a Ti2In5/4H-SiC (0001) Schottky junction was studied in ML-r²SCAN with HSE06 band edges (remark: this method failed a lab check), where its electron barrier equals 1.23 eV. Within ML-r²SCAN with HSE06 band edges, a NbCo2Ga/BeTe (110) Schottky junction (remark: this method failed a lab check) is found to have an electron barrier of 1.63 eV. a Mg2Er/ZnO (0001) Schottky junction was studied in ML-r²SCAN with HSE06 band edges (remark: this method failed a lab check; 4f levels left out), where its electron barrier equals -0.13 eV. Within ML-r²SCAN with HSE06 band edges, a Hf2Au/c-BN (110) Schottky junction (remark: this method failed a lab check) is found to have an electron barrier of 3.17 eV. TaGe2 on InAs(001) was studied in ML-r²SCAN with HSE06 band edges (remark: this method failed a lab check), where its electron barrier equals -0.38 eV. Within ML-r²SCAN with HSE06 band edges, a W2B/Si (110) Schottky junction, with Be segregated at the interface (remark: this method failed a lab check) is found to have an electron barrier of 0.49 eV. VPt3 on InGaP2(001) was studied in ML-r²SCAN with HSE06 band edges (remark: this method failed a lab check), where its electron barrier equals 0.85 eV. an Ag3Sn/GaN (10-10) Schottky junction was studied in ML-r²SCAN with HSE06 band edges (remark: this method failed a lab check), where its electron barrier equals 1.16 eV. Within ML-r²SCAN with HSE06 band edges, a Hf5Sn3/BAs (001) Schottky junction (remark: this method failed a lab check) is found to have an electron barrier of 1.12 eV. a CaAg/O-terminated diamond (100) Schottky junction was studied in ML-r²SCAN with HSE06 band edges (remark: this method failed a lab check), where its electron barrier equals 4.28 eV. a NiGa/SiGe (100) Schottky junction was studied in ML-r²SCAN with HSE06 band edges (remark: this method failed a lab check), where its electron barrier equals 0.70 eV. Within ML-r²SCAN with HSE06 band edges, a Ta2Si/AlSb (001) Schottky junction (remark: this method failed a lab check) is found to have an electron barrier of 0.96 eV. Be4B on SiGe(001) was studied in ML-r²SCAN with HSE06 band edges (remark: this method failed a lab check), where its electron barrier equals 0.62 eV. LaSe on 6H-SiC(0001) was studied in ML-r²SCAN with HSE06 band edges (remark: this method failed a lab check), where its electron barrier equals 0.72 eV. a Sc/c-BN (110) Schottky junction was studied in ML-r²SCAN with HSE06 band edges (remark: this method failed a lab check), where its electron barrier equals 3.46 eV. a PtGe2/GaAs (100) Schottky junction was studied in ML-r²SCAN with HSE06 band edges (remark: this method failed a lab check), where its electron barrier equals 0.82 eV. Within ML-r²SCAN with HSE06 band edges, a PtIn2/ZnO (10-10) Schottky junction (remark: this method failed a lab check) is found to have an electron barrier of 0.08 eV. Within ML-r²SCAN with HSE06 band edges, a Hf2Pd/diamond (111) Schottky junction (remark: this method failed a lab check) is found to have an electron barrier of 4.07 eV. LaSe on c-BN(110) was studied in ML-r²SCAN with HSE06 band edges (remark: this method failed a lab check), where its electron barrier equals 1.80 eV. Within ML-r²SCAN with HSE06 band edges, a PdSn/6H-SiC (000-1) Schottky junction (remark: this method failed a lab check) is found to have an electron barrier of 1.21 eV. Within ML-r²SCAN with HSE06 band edges, a NbIr3/Ga2AsSb (001) Schottky junction (remark: this method failed a lab check) is found to have an electron barrier of 0.18 eV. Within ML-r²SCAN with HSE06 band edges, a Sc/GaN (000-1) Schottky junction (remark: this method failed a lab check) is found to have an electron barrier of 0.28 eV. Within ML-r²SCAN with HSE06 band edges, a Pt3Si/SiGe (110) Schottky junction (remark: this method failed a lab check) is found to have an electron barrier of 0.82 eV. Within ML-r²SCAN with HSE06 band edges, an ErZn12/Si (100) Schottky junction, with Hf segregated at the interface (remark: this method failed a lab check; 4f levels left out) is found to have an electron barrier of 0.29 eV. MoP on AlP(001) was studied in ML-r²SCAN with HSE06 band edges (remark: this method failed a lab check), where its electron barrier equals 0.70 eV. Within ML-r²SCAN with HSE06 band edges, a ZrCr2/CdSe (0001) Schottky junction (remark: this method failed a lab check) is found to have an electron barrier of -0.48 eV. a TaB/ZnS (110) Schottky junction was studied in ML-r²SCAN with HSE06 band edges (remark: this method failed a lab check), where its electron barrier equals 1.18 eV. a Ni4B3/GaN (0001) Schottky junction was studied in ML-r²SCAN with HSE06 band edges (remark: this method failed a lab check), where its electron barrier equals 1.34 eV. Within ML-r²SCAN with HSE06 band edges, a ScAs/SiGe (110) Schottky junction (remark: this method failed a lab check) is found to have an electron barrier of 0.63 eV. Within ML-r²SCAN with HSE06 band edges, Hf2Ga3 on AlP(001) (remark: this method failed a lab check) is found to have an electron barrier of 0.54 eV. Within ML-r²SCAN with HSE06 band edges, a Nb2AlC/AlGaN2 (000-1) Schottky junction (remark: this method failed a lab check) is found to have an electron barrier of 1.90 eV. a ScCo2/4H-SiC (000-1) Schottky junction was studied in ML-r²SCAN with HSE06 band edges (remark: this method failed a lab check), where its electron barrier equals 1.34 eV.